README: all listed values are machine-learned estimates of what the stated method would give and should not be cited as calculations or measurements. Some random noise has been added.

Note that the estimated r2SCAN+rVV10 work of separation after relaxation for Ir(111)/Pt-ended PtCoO2(0001) (delafossite structure) with F at an areal density of 10.4 nm^-2 between film and substrate (remark: this method has passed no lab check, and failed one on pairs that react) is 2.07 J/m².
As for zinc-blende GaSb with the Nb interstitial sitting right next to a single Se atom replacing Sb, the defect-pair binding energy (all species neutral, positive for attraction) with estimated HSE06 comes out at about 0.0 eV.
Based on estimated r2SCAN, the bulk-to-interface transfer energy (dopant energy at the best interface site minus that in the semiconductor) for an interstitial Pd atom where Lu3Si5 meets Si(111) (remark: an idealized interface) is estimated at -1.2 eV.
Within the estimated r2SCAN+rVV10 approximation, the interfacial work of separation for the Ag(111)-on-rock salt-type TiN(110) interface carrying 4.6 F atoms per square nanometre (remark: this method has passed no lab check, and failed one on pairs that react) takes the value 0.9 J/m².
When the nearest-neighbour configuration of one Zn atom in an interstitial position and an extra Cr atom between lattice sites in SiGe (F-43m) is treated with estimated HSE06, the pair binding energy (energy of the isolated neutral defects minus that of the neutral pair) is 1.5 eV.
Estimated HSE06 | a dopant-vacancy complex of composition Sn3SiV in Ge (Fd-3m) (remark: all defects neutral) | cumulative binding energy | about 1.6 eV
The estimated r2SCAN result for the minimum segregation energy (interface minus semiconductor interior, at the most favourable site) of an interface between Hf and Ge(110) containing a substitutional C atom (remark: an idealized interface) is -1.6 eV.
Our estimated HSE06 estimate of the complex binding energy (sum of the two neutral formation energies minus that of the neutral pair) for zinc-blende ZnSe containing the Cd-on-Zn substitution and the Si_Se substitutional defect as nearest neighbours is 0.6 eV.
We consider In(101) bonded to HfSiO4(101) (zircon structure) with 1.0e15 atoms/cm² of B in between (remark: not checked against measurements), for which the estimated r2SCAN relaxed work of separation is 0.81 J/m2.
For the Ir(111)/rock salt-type TiN(110) stack with 11.1 atoms of C per square nanometre between the layers (remark: not checked against measurements), the estimated r2SCAN film-substrate work of separation (including relaxation, with the impurity remaining on the surface where it is more stable) is 3.70 J/m².
Density functional theory with estimated HSE06 puts the binding energy for the first-neighbour pair formed by Ga on the Cd sublattice and W at a site normally held by Cd in zinc-blende CdTe (remark: all defects neutral) at about 0.16 eV.
Estimated HSE06 | the 1NN complex of the Mo vacancy with the Cu adatom in monolayer MoTe2 (remark: all defects neutral) | defect-pair binding energy | 2.56 eV
Note that the estimated HSE06 defect-defect binding energy for the Li interstitial with Ti on the B sublattice as its nearest neighbour in bulk hexagonal BN (remark: all defects neutral) is about 1.9 eV.
Estimated HSE06 binding energy (cost of moving the two defects far apart, all species neutral) for a complex of one C atom in an interstitial position and La on the Ge sublattice at nearest-neighbour separation in Ge: 1.75 eV.
The estimated HSE06 prediction for the neutral complex binding energy of one Mn atom adsorbed on the sheet as a nearest neighbour of one Nb atom adsorbed on the sheet in monolayer MoSe2 is about 2.0 eV.
Question: For the Au(001)/Fe2P-type Pd2Si(11-21) stack with a sheet density of 6.6e14 B atoms per cm² between the layers (remark: not checked against measurements), what is the relaxed separation energy per unit area in estimated r2SCAN? Answer: 1.67 J/m².
